{"compound": "LaCo2Zn2", "space_group": "C2/m", "method": "ML-DFT (r2SCAN)", "plasma frequency [eV]": 2.71}
{"compound": "Ti3MnFe8", "space_group": "#160", "method": "ML-DFT (r2SCAN)", "plasma frequency [eV]": 3.20}
{"compound": "La2PdCu4Ga3", "space_group": "#115", "method": "ML-DFT (r2SCAN)", "plasma frequency [eV]": 4.19}
{"compound": "Sr2PtZn6", "space_group": "#164", "method": "ML-DFT (r2SCAN)", "plasma frequency [eV]": 4.67}
{"compound": "MnSi4", "space_group": "#229", "method": "ML-r2SCAN, from the Fermi surface", "average plasma frequency [eV]": 3.17}
{"compound": "Sr2LaSn2", "space_group": "C2/m", "method": "ML-DFT (r2SCAN)", "plasma frequency [eV]": 0.92}
{"compound": "Gd2Zn6Ge3", "space_group": "#189", "method": "ML-DFT (r2SCAN)", "plasma frequency [eV]": 1.72}
{"compound": "Mn8CuBi2", "space_group": "#71", "method": "ML-DFT (r2SCAN)", "plasma frequency [eV]": 2.56}
{"compound": "Y3InN2", "space_group": "P63/mmc", "method": "ML-DFT (r2SCAN)", "plasma frequency [eV]": 3.88}
{"compound": "BaCr6P4", "space_group": "#187", "method": "ML-DFT (r2SCAN)", "plasma frequency [eV]": 1.62}
{"compound": "Y3PtCo6Ni2", "space_group": "#166", "method": "ML-DFT (r2SCAN)", "plasma frequency [eV]": 2.88}
{"compound": "Mg2Zn9Co3Mo3Pt", "space_group": "#12", "method": "ML-DFT (r2SCAN)", "plasma frequency [eV]": 2.47}